Surrogate-model predictions

P-3m1 Pd3P2S8(0001) on P3121 Te(10-10) / estimated r2SCAN+rVV10 / interface separation energy 0.15 J/m2
V(110) on SiC(10−10) (4H structure) / estimated r2SCAN+rVV10 (remark: this method failed its lab check) / work of interfacial separation per unit area 4.53 J/m2